# A fitted model's guesses

When ZnCa2Te3 (Cc) is calculated with ML-r2SCAN, quasi-harmonic to first order, the α_V/3 at room temperature (r2SCAN) is 7.7 ppm/°C.
When GdCaO2 (I41/amd) is calculated with ML-r2SCAN+rVV10, quasi-harmonic to first order, the α_V/3 at room temperature (r2SCAN) is 10.8 ppm/°C.
We ran ML-r2SCAN, quasi-harmonic to first order on Rh2Mg3Sr2 (C2/m) and found that its α_V/3 at room temperature (r2SCAN) is 15.0 ppm/°C.
When Be2MnWO6 (Fm-3m) is calculated with ML-r2SCAN+U, the α_V/3 at room temperature is 7.3 ppm/°C.
We ran ML-r2SCAN, quasi-harmonic to first order on Au3In2Y3La4 (Imma) and found that its α_V/3 at room temperature (r2SCAN) is 12.1 ppm/°C.
When Ti2GeRu (P4/mmm) is calculated with ML-r2SCAN, quasi-harmonic to first order, the α_V/3 at room temperature (r2SCAN) is 9.1 ppm/°C.
When AgK3Te2 (Ibam) is calculated with ML-r2SCAN+rVV10, quasi-harmonic to first order, the α_V/3 at room temperature (r2SCAN) is 25.0 ppm/°C.
We ran ML-r2SCAN, quasi-harmonic to first order on CoTiGe (Pnma) and found that its α_V/3 at room temperature (r2SCAN) is 9.6 ppm/°C.
We ran ML-r2SCAN+rVV10 on tellurium trioxide (Pnma) and found that its α_V/3 at room temperature is 7.0 ppm/°C.
We ran ML-r2SCAN, quasi-harmonic to first order on CrNi3 (Pm-3m) and found that its α_V/3 at room temperature (r2SCAN) is 11.3 ppm/°C.
We ran ML-r2SCAN on W2Nb2O11 (P-1) and found that its α_V/3 at room temperature is 4.8 ppm/°C.
When Ta2Zn4Se9 (P-3c1) is calculated with ML-r2SCAN, quasi-harmonic to first order, the α_V/3 at room temperature (r2SCAN) is 14.2 ppm/°C.
When Pt2Ir8Ta2Sc3Hf (P1) is calculated with ML-r2SCAN, quasi-harmonic to first order, the α_V/3 at room temperature (r2SCAN) is 7.3 ppm/°C.
When Ti2CeLaO6 (P312) is calculated with ML-r2SCAN, quasi-harmonic to first order, the α_V/3 at room temperature (r2SCAN) is 8.6 ppm/°C.
When Ru4Rh5B8 (Immm) is calculated with ML-r2SCAN, quasi-harmonic to first order, the α_V/3 at room temperature (r2SCAN) is 6.7 ppm/°C.
We ran ML-r2SCAN, quasi-harmonic to first order on Y9Ta4Mn2P6Rh21 (Amm2) and found that its α_V/3 at room temperature (r2SCAN) is 8.9 ppm/°C.
We ran ML-r2SCAN on BaCo4Sb12 (Im-3) and found that its α_V/3 at room temperature is 11.6 ppm/°C.
We ran ML-r2SCAN, quasi-harmonic to first order on Ta3Zr2Se7 (Fm-3m) and found that its α_V/3 at room temperature (r2SCAN) is 8.9 ppm/°C.
When CoFe3 (Pm-3m) is calculated with ML-r2SCAN, quasi-harmonic to first order, the α_V/3 at room temperature (r2SCAN) is 10.1 ppm/°C.
We ran ML-r2SCAN on YSc3 (Imm2) and found that its α_V/3 at room temperature is 10.0 ppm/°C.
When ScLaC2 (Pbam) is calculated with ML-r2SCAN, the α_V/3 at room temperature is 8.0 ppm/°C.
We ran ML-r2SCAN, quasi-harmonic to first order on TiW3Si2 (P-4m2) and found that its α_V/3 at room temperature (r2SCAN) is 5.8 ppm/°C.
When Fe2ZnGeN4 (I212121) is calculated with ML-r2SCAN, quasi-harmonic to first order, the α_V/3 at room temperature (r2SCAN) is 4.0 ppm/°C.
When AuNiIrGe2 (C2) is calculated with ML-r2SCAN, quasi-harmonic to first order, the α_V/3 at room temperature (r2SCAN) is 11.0 ppm/°C.
We ran ML-r2SCAN on Ir5NiZn8Ca6 (Immm) and found that its α_V/3 at room temperature is 13.1 ppm/°C.
We ran ML-r2SCAN on Gd4Ba3O9 (R-3) and found that its α_V/3 at room temperature is 9.6 ppm/°C.
We ran ML-r2SCAN, quasi-harmonic to first order on C8H13NO3 (P-1) and found that its α_V/3 at room temperature (r2SCAN) is 24.6 ppm/°C.
When TlBiS2 (Fd-3m) is calculated with ML-r2SCAN, the α_V/3 at room temperature is 22.5 ppm/°C.
When Ni9Se2S4 (P321) is calculated with ML-r2SCAN, quasi-harmonic to first order, the α_V/3 at room temperature (r2SCAN) is 12.2 ppm/°C.
When Pd6V5Hf8N (P63/mcm) is calculated with ML-r2SCAN, the α_V/3 at room temperature is 8.4 ppm/°C.
We ran ML-r2SCAN, quasi-harmonic to first order on Hf2ZrSn (Cmcm) and found that its α_V/3 at room temperature (r2SCAN) is 8.0 ppm/°C.
When palladium(II) selenide (P63/mmc) is calculated with ML-r2SCAN, the α_V/3 at room temperature is 13.5 ppm/°C.